Estimates, from a fitted model

# ML-estimated elastic constant C12 [GPa]; ML-estimated θ_D [kelvins]; ML-estimated volume per atom [Å³]
Co0.72Ag0.28 121 340 12.82
Ir0.6Ni0.4 217 390 13.01
V3Sb4.54Te2.46 37.4 220 22.9
Ba4As2.08P0.52 20.9 180 36.0
Ti0.27Zr0.73 72 280 21.8
HfSi2O6 80 550 12.63
TmEu3 13.9 120 43.6
CsSnRuF7 23.3 230 16.38
rhombohedral CsIF6 (R-3) 9.3 150 18.49
ordered K0.5Rb0.5I 4.83 110 47.0
cubic Ni0.88In0.12 (Fm-3m) 138 370 11.90
Ta0.952Ni0.048 165 260 17.80
RhSeCl 41.4 220 20.3
F5Sb 6.3 230 15.06
Fe0.59Mn0.41 99 430 12.21
CeCa 19.3 170 40.0
HoSbS4 22.9 240 23.5
Dy2Zr2O7 105 520 13.15
P63/mmc Pb0.6As0.4 32.8 150 27.3
La0.3Ni0.7 86 220 16.86
SrMg(CO3)2 66 490 11.31
Ge0.8Ga3.16Sn3.16Mn0.88 41.6 270 22.1
SrMgHCl3 24.1 290 20.8
Zn2Si 47.4 410 17.36
Tb0.05La2.93O4 102 350 17.21
Al0.8Co6.32W0.44Au0.44 145 400 11.93
cubic Rb2BiAgCl6 (Fm-3m) 20.8 160 30.5
MgN2O4 25.6 380 11.88
HfTe2O8 75 460 12.03
Mg5Zn2 30.6 360 20.0
Sr2Mg3I2NF5 40.0 300 18.33
Rb2Hg 4.54 75 56.7